1. BeIn3Ge2N2 (space group Amm2): ML-DFT (r2SCAN) estimated energy band gap 0.0 eV